Surrogate-model predictions

Crystal, Method, Remark, Ideal work of separation [J m-2]
tetragonal NbP(101) covered by bcc Na(100), ML-r²SCAN+rVV10, -, 1.7
tetragonal ZnCN₂(110) covered by tetragonal BaTiO₃(110), ML-r²SCAN+rVV10, -, 0.9
pyrite-type PdSb₂(100) covered by rutile RuO₂(100), ML-r²SCAN+rVV10, -, 1.1
cubic V₃Sb(111) covered by L10 NbIr(100), ML-r²SCAN+rVV10, -, 5
rhombohedral NaInS₂(101̄4) covered by cubic ZnSe(100), ML-r²SCAN+rVV10, -, 0.7
β-ZrMo₂O₈(001) covered by cubic InP(100), ML-r²SCAN+rVV10, -, 0.5
tetragonal Fe₂B(101) covered by tetragonal Ni₂B(101), ML-r²SCAN+rVV10, -, 4.9
cubic SrF₂(110) covered by tetragonal CaHI(001), ML-r²SCAN+rVV10, -, 0.2
cubic LiCl(100) covered by CsCl-type YbIn(100), ML-r²SCAN+rVV10, this method failed a lab check: work of separation, 0.6
R-3m Bi(0001) on F-43m GaAs(111)A, ML-r²SCAN+rVV10, this method failed a lab check: work of separation, 0.7
Fe(110) on top of anti-anatase-type Mo₂N(001), ML-r²SCAN+rVV10, "this method has passed no lab check, and failed one on pairs that react", 4
P63/mmc Be(0001) on I4/mcm Cr5B3(001), ML-r²SCAN+rVV10, -, 5.3
cubic Fe(111) covered by fcc Ag(110), ML-r²SCAN+rVV10, -, 2.5
rhombohedral BaSiF₆(112̄0) covered by hexagonal Co(101̄0), ML-r²SCAN+rVV10, this method failed a lab check: work of separation, 0.4
tetragonal Ba₂ZnN₂(001) covered by AlB2-type YSi₂(112̄0), ML-r²SCAN+rVV10, this method failed a lab check: work of separation, 1
monoclinic Nb₂Se(001) covered by tetragonal Ta₃B₂(111), ML-r²SCAN+rVV10, -, 2.9